{"formula": "Tl5HfP6", "sg": "C2/m", "xc": "ML-r2SCAN", "plasma frequency [eV]": 3.51}
{"formula": "RaAcGaTiO6", "sg": "P4/nmm", "case": "(001) surface", "xc": "ML-r2SCAN", "surface energy γ [J m⁻²]": 1.06}
{"formula": "amorphous 35.5In2O3·58.2MgO·6.4Ga2O3", "xc": "ML-r2SCAN+rVV10", "remark": "a learned potential made the glass", "formation energy [eV atom⁻¹]": -2.17}
{"formula": "NaTl5Cl6", "sg": "C2/m", "xc": "ML-HSE06", "estimated band-gap energy [eV]": 3.29}
{"formula": "pyrochlore Gd2Ru2O7", "xc": "ML-PBEsol+U", "ion-clamped dielectric constant": 7.70}
{"formula": "Ta4RhAl", "sg": "P4/mcc", "xc": "ML-r2SCAN", "formation energy per atom [eV atom⁻¹]": -0.33}
{"formula": "In0.4375Ga0.5625As/In0.4375Ga0.5625As0.8125P0.1875 on InP(110)", "xc": "ML-HSE06+SOC", "remark": "this method failed a lab check", "conduction-band edge of In0.4375Ga0.5625As0.8125P0.1875 above that of In0.4375Ga0.5625As [eV]": 0.05}
{"formula": "Mg7Ge3Pb4S17", "sg": "Pna2_1", "xc": "ML-r2SCAN+rVV10", "hole effective mass m_p* [m_e]": 1.80}
{"formula": "C-terminated WC(0001) with a Zn(0001) overlayer", "xc": "ML-r2SCAN+rVV10", "remark": "this method failed a lab check", "interface separation energy [J m⁻²]": 2.67}
{"formula": "ML MoS2 covered by a-La0.7N0.3O1.8", "xc": "ML-r2SCAN with hybrid band edges", "remark": "a learned potential made the glass; this method failed a lab check", "electron injection barrier [eV]": 2.89}
{"formula": "(41-50)-oriented BaCa2(AsO4)2 surface", "sg": "R-3", "xc": "ML-r2SCAN", "surface energy γ [J m⁻²]": 0.71}
{"formula": "Sr3(AsO4)2", "sg": "F-43m", "xc": "ML-r2SCAN+U", "formation energy per atom [eV atom⁻¹]": -2.52}
{"formula": "LaZn3P3", "sg": "Pnma", "case": "phosphorus-site sulfur", "xc": "ML-HSE06", "remark": "further charges may be stable", "acceptor ionization energy (0/-) [eV]": 0.95}
{"formula": "CdCN2", "sg": "R-3m", "case": "Ag on Cd's site", "xc": "ML-HSE06", "remark": "further charges may be stable", "acceptor ionization energy (0/-) [eV]": 0.76}
{"formula": "Sc3IrO6", "sg": "R-3", "case": "oxygen-site nitrogen", "xc": "ML-r2SCAN with HSE06 band edges", "remark": "further charges may be stable", "acceptor ionization energy (0/-) [eV]": 0.90}
{"formula": "ScV2Sn4Ge3Ru2", "sg": "Cm", "xc": "ML-r2SCAN", "ρ(300 K) [μΩ-cm]": 110}
{"formula": "InNi4", "sg": "R-3", "xc": "ML-r2SCAN", "plasma frequency [eV]": 4.18}
{"formula": "TiSi2(010) [Fddd]/SnSe(111) [Cmcm] interface", "xc": "ML-r2SCAN+rVV10", "remark": "this method failed a lab check", "work of separation per unit area [J m⁻²]": 1.22}
{"formula": "Ni", "sg": "P6_3/mmc", "case": "nickel vacancy migration, path: the easiest", "xc": "ML-r2SCAN on a learned potential's paths", "migration barrier [eV]": 0.94}
{"formula": "BaCo2(PO4)2", "sg": "R-3", "xc": "ML-r2SCAN+U and HSE06", "ion-clamped dielectric constant": 3.09}
{"formula": "MnRu3Zn2", "sg": "Cmmm", "xc": "ML-r2SCAN", "estimated band-gap energy [eV]": 0.00}
{"formula": "amorphous Si71Mg20Y9 oxynitride with 39% N", "xc": "ML-HSE06", "remark": "a learned potential made the glass", "estimated energy gap including band tails [eV]": 4.40}
{"formula": "Na5InP6O18", "sg": "P1", "xc": "ML-r2SCAN", "ion-clamped dielectric constant": 2.43}
{"formula": "TiTeO5", "sg": "C2/c", "xc": "ML-HSEsol", "estimated band-gap energy [eV]": 3.54}